Learned estimates of DFT results (not calculations).

According to ML-r²SCAN, an amorphous SiO₂/HfO₂ stack with an oxide layer whose cations are 50% yttrium and 50% zirconium (remark: a learned potential made the glass; this method failed a lab check; the HfO2 is largely crystalline) has a ΔVt of -0.230 V. According to ML-r²SCAN, an amorphous SiO₂/HfO₂ stack with an oxide layer whose cations are 75% ytterbium and 25% niobium (remark: a learned potential made the glass; this method failed a lab check; the HfO2 is largely crystalline) has a ΔVt of -0.135 V. According to ML-r²SCAN, an amorphous SiO₂/HfO₂ stack with an oxide layer whose cations are 50% niobium and 50% thallium (remark: a learned potential made the glass; this method failed a lab check; the HfO2 is largely crystalline) has a ΔVt of -0.640 V. At the ML-r²SCAN level, the amorphous SiO₂/HfO₂ interface with 3.6×10¹⁴ cations per cm² (50% P, 50% Nb) added as an oxide layer (remark: a learned potential made the glass; this method failed a lab check; the HfO2 is largely crystalline) shows a ΔVt of -0.392 V. According to ML-r²SCAN, the amorphous SiO₂/HfO₂ interface with 3.6×10¹⁴ cations per cm² (50% Al, 50% Tl) added as an oxide layer (remark: a learned potential made the glass; this method failed a lab check; the HfO2 is largely crystalline) has a ΔVt of -0.729 V. According to ML-r²SCAN, an amorphous SiO₂/HfO₂ stack with an oxide layer whose cations are 50% phosphorus and 50% uranium (remark: a learned potential made the glass; this method failed a lab check; the HfO2 is largely crystalline) has a ΔVt of -0.452 V. At the ML-r²SCAN level, the amorphous SiO₂/HfO₂ interface with 10.9×10¹⁴ cations per cm² (50% Mo, 50% Na) added as an oxide layer (remark: a learned potential made the glass; this method failed a lab check; the HfO2 is largely crystalline) shows a ΔVt of -1.093 V. At the ML-r²SCAN level, amorphous SiO2/HfO2 with an oxide layer of 50% Ac and 50% La, at 10.9×10¹⁴ cations/cm² (remark: a learned potential made the glass; this method failed a lab check; the HfO2 is largely crystalline) shows a ΔVt of -0.630 V. At the ML-r²SCAN level, amorphous SiO2/HfO2 with an oxide layer of 50% Ta and 50% Sr (remark: a learned potential made the glass; this method failed a lab check; the HfO2 is largely crystalline) shows a ΔVt of -0.656 V. At the ML-r²SCAN level, an amorphous SiO₂/HfO₂ stack with an oxide layer whose cations are 50% gallium and 50% scandium (remark: a learned potential made the glass; this method failed a lab check; the HfO2 is largely crystalline) shows a ΔVt of -0.034 V. According to ML-r²SCAN, an amorphous SiO₂/HfO₂ stack with an oxide layer whose cations are 75% germanium and 25% neodymium (remark: a learned potential made the glass; this method failed a lab check; the HfO2 is largely crystalline) has a ΔVt of -0.201 V. At the ML-r²SCAN level, an amorphous SiO₂/HfO₂ stack with an oxide layer whose cations are 50% germanium and 50% uranium (remark: a learned potential made the glass; this method failed a lab check; the HfO2 is largely crystalline) shows a ΔVt of -0.202 V.